ML-GGA-PBEsol gives Sr5Pt2In [#140] a predicted energy gap of 0.00 eV. ML-r²SCAN predicts that AlNb on amorphous HfO2 (remark: a learned potential made the glass; this method failed a lab check) has an effective work function (EWF) of 3.59 eV. ML-HSE06 on a learned potential's paths gives lanthanum diffusion via vacancies in La3VO7 [#51] (ion charge: 3, path: the easiest) a migration energy barrier of 1.61 eV. ML-r2SCAN+U gives CrV(As2O7)2 [#5] a heat of formation of -1.63 eV per atom. ML-r²SCAN predicts that La5Sn3Cl [#193] has an electrical resistivity at 300 K of 164 micro-ohm cm. ML-r²SCAN gives Na2MnIr2S6 [#12] a conduction-band effective mass of 3.5 mₑ. ML-HSE gives Nb4Po2AuO5 [#186] a predicted energy gap of 0.00 eV. ML-r²SCAN predicts that the (11-20) surface of Ti3Ir3Al2 [R3m] has a surface energy per unit area of 2.21 J/m2.